Predictions of a model fitted to DFT (not first-principles results)

Crystal & Space group & Method & Remark & Result \\
\hline
orthorhombic Fe$_{6}$SnSb$_{19}$Pd$_{5}$ & Pnnm & ML-DFT (r2SCAN) & - & mean linear CTE at 300 K 11.7 ×10⁻⁶ K⁻¹ \\
hexagonal ScPtGe & P6$_{3}$mc & ML-DFT (r2SCAN) & - & Drude plasma frequency 4.12 eV \\
interface of In$_{0.6875}$Ga$_{0.3125}$As$_{0.5}$P$_{0.5}$ with Al$_{0.5625}$Ga$_{0.4375}$As$_{0.75}$P$_{0.25}$ on a (001) GaAs substrate & - & ML-HSE06 with spin–orbit coupling & this method failed a lab check & ΔE$_{v}$ (In$_{0.6875}$Ga$_{0.3125}$As$_{0.5}$P$_{0.5}$ relative to Al$_{0.5625}$Ga$_{0.4375}$As$_{0.75}$P$_{0.25}$) 0.34 eV \\
orthorhombic Sm$_{3}$Fe$_{2}$Zn$_{3}$(100) & Cmcm & an ML model of the study of adsorption in HSE06 (starting from r²SCAN's structures) & - & E$_{ads}$(H) from HSE06 -0.87 eV \\